Machine-learning estimates, not calculations

{"compound": "corundum (alumina)", "system": "tin–potassium complex (SnAl–KAl)", "method": "estimated HSE06", "remark": "shallow levels aren't counted", "E(0/+1) - E_VBM [eV]": 1.35}
{"compound": "cubic scandium oxide", "system": "magnesium–lithium complex (MgSc–LiSc)", "method": "ML-predicted HSE06", "remark": "shallow levels aren't counted", "E(0/+1) - E_VBM [eV]": 0.58}
{"compound": "diamond cubic silicon", "system": "palladium–gold complex (PdSi–AuSi)", "method": "ML-predicted HSE06", "remark": "shallow levels aren't counted", "E(-2/-1) - E_VBM [eV]": 1.08}
{"compound": "rutile SnO2", "space_group": "P42/mnm", "system": "Ti on Sn's site next to interstitial Cr", "method": "ML-predicted HSE06", "remark": "shallow levels aren't counted", "E(+1/+2) - E_VBM [eV]": 2.41}
{"compound": "tetragonal SrTiO3", "space_group": "I4/mcm", "system": "Ca on Ti's site next to Zn on Ti's site", "method": "surrogate HSE06", "remark": "shallow levels aren't counted", "E(-2/0) - E_VBM [eV]": 0.86}
{"compound": "zinc-blende GaAs", "space_group": "F-43m", "system": "W on Ga's site next to W on Ga's site", "method": "estimated HSE06", "remark": "shallow levels aren't counted", "E(+1/+2) - E_VBM [eV]": 0.68}
{"compound": "IGZO (InGaZnO4)", "space_group": "P2/m, #10", "system": "oxygen–tantalum complex (O(i)–Ta(Zn)), chemically ordered alloy", "method": "estimated HSE06", "remark": "shallow levels aren't counted", "E(0/+1) - E_VBM [eV]": 2.95}
{"compound": "ceria (CeO2)", "space_group": "Fm-3m", "system": "In on Ce's site next to La on Ce's site", "method": "ML-estimated HSE06", "remark": "shallow levels aren't counted", "E(-2/0) - E_VBM [eV]": 1.04}
{"compound": "zinc blende gallium antimonide", "space_group": "F-43m, #216", "system": "hydrogen–carbon complex (H(i)–C(i))", "method": "estimated HSE06", "remark": "shallow levels aren't counted", "E(-1/+1) - E_VBM [eV]": 0.37}
{"compound": "hexagonal gallium nitride", "system": "vacancy–fluorine complex (VN–FN)", "method": "estimated HSE06", "remark": "shallow levels aren't counted", "E(-1/0) - E_VBM [eV]": 3.15}
{"compound": "zinc blende aluminum arsenide", "system": "selenium–phosphorus complex (SeAs–PAl)", "method": "surrogate HSE06", "remark": "shallow levels aren't counted", "E(+1/+2) - E_VBM [eV]": 0.25}
{"compound": "hexagonal La2O3", "space_group": "P-3m1", "system": "In on La's site next to Zn on La's site", "method": "ML-HSE06", "remark": "shallow levels aren't counted", "E(-3/-1) - E_VBM [eV]": 4.72}
{"compound": "4H-silicon carbide", "system": "oxygen–copper complex (O(i)–Cu(i))", "method": "ML-estimated HSE06", "remark": "shallow levels aren't counted", "E(-1/+1) - E_VBM [eV]": 2.14}
{"compound": "C", "space_group": "Fd-3m", "system": "B on C's site next to interstitial Be", "method": "ML-estimated HSE06", "remark": "shallow levels aren't counted", "E(0/+1) - E_VBM [eV]": 0.2}
{"compound": "beta-silicon nitride", "system": "zirconium–iron complex (ZrSi–FeSi)", "method": "surrogate HSE06", "remark": "shallow levels aren't counted", "E(-3/-2) - E_VBM [eV]": 5.45}
{"compound": "wurtzite zinc oxide", "system": "iron–calcium complex (FeZn–CaZn)", "method": "ML-predicted HSE06", "remark": "shallow levels aren't counted", "E(+1/+2) - E_VBM [eV]": 0.09}
{"compound": "zinc blende SiGe", "system": "palladium–nickel complex (PdSi–NiGe), chemically ordered alloy", "method": "ML-estimated HSE06", "remark": "shallow levels aren't counted", "E(-1/0) - E_VBM [eV]": 0.47}
{"compound": "monoclinic zirconia", "system": "potassium–sulfur complex (K(i)–S(O))", "method": "ML-estimated HSE06", "remark": "shallow levels aren't counted", "E(-1/0) - E_VBM [eV]": 5.02}
{"compound": "monoclinic hafnium oxide", "space_group": "P21/c, #14", "system": "iron–fluorine complex (FeHf–FO)", "method": "surrogate HSE06", "remark": "shallow levels aren't counted", "E(+1/+2) - E_VBM [eV]": 0.42}
{"compound": "rhombohedral lanthanum aluminate", "system": "sodium–magnesium complex (NaAl–MgAl)", "method": "ML-HSE06", "remark": "shallow levels aren't counted", "E(-1/0) - E_VBM [eV]": 0.6}
{"compound": "rutile germanium dioxide", "space_group": "P42/mnm, #136", "system": "selenium–carbon complex (SeO–CO)", "method": "ML-HSE06", "remark": "shallow levels aren't counted", "E(+4/+6) - E_VBM [eV]": 0.71}
{"compound": "low quartz (silica)", "system": "sodium–vacancy complex (Na(i)–V(O))", "method": "ML-predicted HSE06", "remark": "shallow levels aren't counted", "E(0/+1) - E_VBM [eV]": 6.03}
{"compound": "B1 magnesium oxide", "system": "hydrogen–silver complex (H(i)–Ag(Mg))", "method": "ML-HSE06", "remark": "shallow levels aren't counted", "E(-2/0) - E_VBM [eV]": 5.43}
{"compound": "HZO (HfZrO4)", "space_group": "Pc, #7", "system": "silicon–indium complex (SiHf–InHf), chemically ordered alloy", "method": "ML-estimated HSE06", "remark": "shallow levels aren't counted", "E(0/+1) - E_VBM [eV]": 0.65}